# Output of a DFT surrogate for materials that may not exist (not first-principles results)

ML-r2SCAN+rVV10 with HSE06 band edges gives Ag(001) on Nb2O5(100) (B-type pentoxide structure) an electron barrier of 0.27 eV.
ML-r2SCAN+rVV10 with HSE06 band edges predicts that an Ag(111)/SrSnO3(001) (orthorhombic perovskite type) stack has an electron barrier of 0.44 eV.
ML-r2SCAN+rVV10 with HSE06 band edges predicts that Cu(001) on NaTaO3(120) (orthorhombic perovskite structure) has an electron barrier of 0.11 eV.
ML-r2SCAN+rVV10 with HSE06 band edges predicts that a Cu(001)/ZrO2(001) (tetragonal zirconia structure) stack has an electron barrier of 1.12 eV.
ML-r2SCAN+rVV10 with HSE06 band edges predicts that Cu(111) on BaF2(110) (fluorite structure) has an electron barrier of 4.08 eV.
ML-r2SCAN+rVV10 with HSE06 band edges predicts that an Ag(001)/GeO2(100) (rutile structure) stack has an electron barrier of -0.33 eV.
ML-r2SCAN+rVV10 with HSE06 band edges gives a Fe(110)/MgWO4(010) (wolframite type) stack an electron barrier of 0.57 eV.
ML-r2SCAN+rVV10 with HSE06 band edges gives an AgMg(110)/La-terminated La2SiO5(010) (X1 oxyorthosilicate type) stack an electron barrier of 1.77 eV.
ML-r2SCAN+rVV10 with HSE06 band edges predicts that a Bi(0001)/KTaO3(110) (cubic perovskite type) stack has an electron barrier of -0.24 eV.
ML-r2SCAN+rVV10 with HSE06 band edges gives RuAl(110) on Ca-ended CaSnO3(010) (orthorhombic perovskite structure) an electron barrier of 0.41 eV.
ML-r2SCAN+rVV10 with HSE06 band edges predicts that an Ir(001)/SnO(001) (litharge type) stack has an electron barrier of 0.08 eV.
ML-r2SCAN+rVV10 with HSE06 band edges predicts that a Ce(001)/HfO2(101) (tetragonal zirconia structure) stack has an electron barrier of 1.52 eV.
ML-r2SCAN+rVV10 with HSE06 band edges gives a NiAl(110)/SiO2(101) (α-cristobalite structure) stack an electron barrier of 3.93 eV.
ML-r2SCAN+rVV10 with HSE06 band edges predicts that a Sn(100)/ZrO2(101) (tetragonal zirconia structure) stack has an electron barrier of 1.46 eV.
ML-r2SCAN+rVV10 with HSE06 band edges gives Au(111) on Ca-ended CaZrO3(010) (orthorhombic perovskite structure) an electron barrier of 3.02 eV.
ML-r2SCAN+rVV10 with HSE06 band edges predicts that a Na(110)/AlF3(10−10) (rhombohedral trifluoride type) stack has an electron barrier of 1.83 eV.
ML-r2SCAN+rVV10 with HSE06 band edges predicts that a Sn(100)/KCl(110) (rock salt type) stack has an electron barrier of 2.94 eV.
ML-r2SCAN+rVV10 with HSE06 band edges gives an Al3Sc(111)/BaO-terminated BaTiO3(001) (cubic perovskite type) stack an electron barrier of 0.27 eV.
ML-r2SCAN+rVV10 with HSE06 band edges gives a Cr(110)/Zr-terminated SrZrO3(101) (orthorhombic perovskite type) stack an electron barrier of 1.47 eV.
ML-r2SCAN+rVV10 with HSE06 band edges predicts that a Rh(111)/SnO2(100) (rutile type) stack has an electron barrier of 0.20 eV.
ML-r2SCAN+rVV10 with HSE06 band edges gives a Ti(0001)/LiCl(110) (rock salt type) stack an electron barrier of 2.38 eV.
ML-r2SCAN+rVV10 with HSE06 band edges predicts that an Ir(001)/SiC(110) (zinc blende structure) stack has an electron barrier of 0.91 eV.
ML-r2SCAN+rVV10 with HSE06 band edges gives a Tl(0001)/AlF3(11−20) (rhombohedral trifluoride type) stack an electron barrier of 1.03 eV.
ML-r2SCAN+rVV10 with HSE06 band edges predicts that a Li(110)/Sr-terminated SrZrO3(010) (orthorhombic perovskite type) stack has an electron barrier of 0.99 eV.
ML-r2SCAN+rVV10 with HSE06 band edges gives a Rh(111)/LaPO4(001) (monazite type) stack an electron barrier of 3.67 eV.
ML-r2SCAN+rVV10 with HSE06 band edges predicts that a W(110)/C(001) (diamond structure) stack has an electron barrier of 4.23 eV.
ML-r2SCAN+rVV10 with HSE06 band edges predicts that an Ag(001)/Si2N2O(110) (sinoite type) stack has an electron barrier of 4.24 eV.
ML-r2SCAN+rVV10 with HSE06 band edges predicts that a Zr(0001)/Sr-terminated SrHfO3(101) (orthorhombic perovskite type) stack has an electron barrier of 1.34 eV.
ML-r2SCAN+rVV10 with HSE06 band edges gives a V(110)/SrMoO4(112) (scheelite type) stack an electron barrier of 0.73 eV.
ML-r2SCAN+rVV10 with HSE06 band edges predicts that Pb(001) on La-ended La2SiO5(010) (X1 oxyorthosilicate structure) has an electron barrier of 2.48 eV.
ML-r2SCAN+rVV10 with HSE06 band edges gives CuPd(110) on SnO2(101) (rutile structure) an electron barrier of 0.17 eV.
ML-r2SCAN+rVV10 with HSE06 band edges gives TiAl(101) on YF3(010) (β-YF3 structure) an electron barrier of 3.13 eV.